Output of a DFT surrogate:

Calculations on the a-HfSiO4/CrCu interface with ML-DFT (r2SCAN) (remark: a learned potential made the glass) yield an unrelaxed Wad of 0.8 J m⁻².
Calculations on rhombohedral ZrMg8Hf7F48 (space group R-3, no. 148) with ML-DFT (r2SCAN) yield a shear modulus μ of 33 GPa.
Calculations on amorphous Ti47Co40Sc13 oxide with ML-r²SCAN+rVV10 (remark: a learned potential made the glass) yield a density (d) of 4.5 g/cm3.
Calculations on hexagonal YF3 (space group P6_3/mmc, no. 194) with ML-DFT (r2SCAN) yield an electron effective mass of 3 mₑ.
With ML-r²SCAN+U, we obtain for tetragonal CrCoMg30O32 (space group P4/mmm, no. 123) an estimated band-gap energy of 1.2 eV.
With ML-DFT (r2SCAN), we obtain for a dilute Ga solute in Al (space group P63/mmc) a solution energy relative to the elemental solute of 0.4 eV.
With ML-hybrid DFT (HSE06), we obtain for the (0001) surface of hexagonal Li3P (space group P6_3/mmc, no. 194) (from the bulk band edges) a VBM depth below vacuum of 3.3 eV.
Calculations on orthorhombic Ge2H2Cl2N2PbS2 (space group P2_12_12_1, no. 19) with ML-r²SCAN+rVV10 yield a valence-band hole effective mass of 2.6 mₑ.
With ML-r²SCAN+rVV10, we obtain for amorphous Ca0.55Zr0.38Na0.07O1.345 (remark: a learned potential made the glass) a density (d) of 3.9 g/cm3.
Calculations on monoclinic NiH6S4O16 (space group P2_1/c, no. 14) with ML-r²SCAN+U+rVV10 yield a valence-band hole effective mass of 12 mₑ.
With ML-DFT (r2SCAN), we obtain for orthorhombic Sn2O4C (space group P2_12_12_1, no. 19) an electron effective mass of 1.9 mₑ.
Calculations on amorphous Si48B19La19Mn14 oxide with ML-r²SCAN+rVV10 (remark: a learned potential made the glass) yield an elastic modulus of 59 GPa.
Calculations on monoclinic Sn2SiO4 (space group P2, no. 3) with ML-DD-r²SCANH with spin-orbit coupling yield an estimated band-gap energy of 3.1 eV.
With an ML model of the study of adsorption in HSE06 (starting from r²SCAN's structures), we obtain for the (10-10) surface of hexagonal K19Zr5P12 (space group P-62m, no. 189) an adsorption energy E_ads of COOH calculated with the HSE06 hybrid functional of -1.8 eV.
With ML-r²SCAN+rVV10, we obtain for the dilute point defect B_{Pa} in orthorhombic Pa (space group Cmce, no. 64) a solution energy relative to the elemental solute of 1.1 eV.
With ML-r²SCAN+rVV10 with HSE06 band edges, we obtain for P63/mmc MoSe2(0001) on P63/mmc Na3P(0001) a ΔEv (MoSe2 relative to Na3P) of -0.7 eV.